Surrogate-model predictions

Cmcm ScGe(111)/I41/amd BaCu2O2(100) junction by ML-predicted r²SCAN+rVV10 (remark: this method failed a lab check: work of separation) → work of separation 1.33 J/m²
CoAl(110) coating on monazite-structured LaPO4(010) by ML-predicted r²SCAN+rVV10 (remark: this method failed a lab check: a work of adhesion's change between two substrates) → work of separation 0.56 J/m²
I41/amd YPO4(100) on P42/mnm NiF2(110) by ML-predicted r²SCAN+rVV10 → work of separation 0.74 J/m²
P-6m2 MoP(10-10)/R-3m Bi2Te3(0001) junction by ML-predicted r²SCAN+rVV10 (remark: this method failed a lab check: work of separation) → work of separation 0.53 J/m²
Pnma Ir2Si(001)/P4/nmm ZrSiS(001) junction by ML-predicted r²SCAN+rVV10 → work of separation 1.26 J/m²
P63mc MoN(10-10) on F-43m ZnSe(110) by ML-predicted r²SCAN+rVV10 (remark: this method failed a lab check: work of separation) → work of separation 1.6 J/m²
I4/mcm Nb5Ge3(110)/P6/mmm YSi2(10-11) junction by ML-predicted r²SCAN+rVV10 → work of separation 3.01 J/m²
Pnma SrNbO3(100) on P21/m Bi2In4S9(001) by ML-predicted r²SCAN+rVV10 (remark: this method failed a lab check: work of separation) → work of separation 1.99 J/m²
Fm-3m Li2O(111)/F-43m AlSb(100) junction by ML-predicted r²SCAN+rVV10 → work of separation 0.5 J/m²
Fd-3m YPt2(100)/P63/mmc Mg(0001) junction by ML-predicted r²SCAN+rVV10 → work of separation 2.47 J/m²
R32 Ni3S2(01-12)/Pnnm InS(100) junction by ML-predicted r²SCAN+rVV10 (remark: this method failed a lab check: work of separation) → work of separation 0.9 J/m²
P6/mmm LaCu2(10-10) on Cmc21 Si2N2O(110) by ML-predicted r²SCAN+rVV10 (remark: this method failed a lab check: work of separation) → work of separation 2.36 J/m²
Pm-3m BaMoO3(100)/P213 PtAl(110) junction by ML-predicted r²SCAN+rVV10 → work of separation 2.04 J/m²
P63/mmc Ru(10-11)/C2/m Pt3Si(110) junction by ML-predicted r²SCAN+rVV10 → work of separation 4.55 J/m²
Pt(001) coating on V-terminated cubic perovskite-structured SrVO3(001) by ML-predicted r²SCAN+rVV10 (remark: this method has passed no lab check, and failed one on pairs that react) → work of separation 1.67 J/m²
P63/mmc Ti2AlC(0001)/I-4 ZnGa2Se4(001) junction by ML-predicted r²SCAN+rVV10 (remark: this method failed a lab check: work of separation) → work of separation 3.52 J/m²
P4/mmm NbIr(101) on P63mc MoN(10-10) by ML-predicted r²SCAN+rVV10 → work of separation 4.03 J/m²
Pm-3m NdHg(110) on Pnnm CaBr2(110) by ML-predicted r²SCAN+rVV10 (remark: this method failed a lab check: work of separation) → work of separation 0.5 J/m²
Pm-3m CsCl(110)/I4/mmm Bi2O2Se(103) junction by ML-predicted r²SCAN+rVV10 → work of separation 0.43 J/m²
Fm-3m HfO2(110)/P63/mmc MoTe2(0001) junction by ML-predicted r²SCAN+rVV10 → work of separation 0.46 J/m²
Sr(001) on NiSi2(111) (fluorite structure) by ML-predicted r²SCAN+rVV10 (remark: this method has passed no lab check, and failed one on pairs that react) → work of separation 1.85 J/m²
P-421m AgYTe2(101)/P-3m1 La2O2S(0001) junction by ML-predicted r²SCAN+rVV10 → work of separation 0.73 J/m²
Pm-3m MgPd(111)/Pnma CaTiO3(010) junction by ML-predicted r²SCAN+rVV10 (remark: this method failed a lab check: work of separation) → work of separation 1.71 J/m²
I4/mcm Mo5Si3(100)/Fm-3m Ir(111) junction by ML-predicted r²SCAN+rVV10 → work of separation 5.02 J/m²
P213 PdGa(110)/Pm-3m YbPd(110) junction by ML-predicted r²SCAN+rVV10 → work of separation 2.89 J/m²
R-3c LaCuO3(01-12)/P63/mcm Ta5N6(10-10) junction by ML-predicted r²SCAN+rVV10 → work of separation 7.34 J/m²
Fm-3m Ag(110)/Cmcm ZrSi2(010) junction by ML-predicted r²SCAN+rVV10 → work of separation 2.17 J/m²
F-43m LiAlSi(100)/Pnnm RuP2(101) junction by ML-predicted r²SCAN+rVV10 → work of separation 2.63 J/m²
P4/nmm ZrS(001) on I-42m Cu2ZnGeS4(110) by ML-predicted r²SCAN+rVV10 (remark: this method failed a lab check: work of separation) → work of separation 0.58 J/m²
Pbcn FeAl3Si2(001)/Fm-3m PbS(100) junction by ML-predicted r²SCAN+rVV10 (remark: this method failed a lab check: work of separation) → work of separation 1.44 J/m²
Pm-3n Nb3Sn(111)/P4/nmm CaHCl(001) junction by ML-predicted r²SCAN+rVV10 (remark: this method failed a lab check: work of separation) → work of separation 0.57 J/m²
Pnnm Pd2B(010)/P4/nmm CuMnAs(100) junction by ML-predicted r²SCAN+rVV10 → work of separation 2.28 J/m²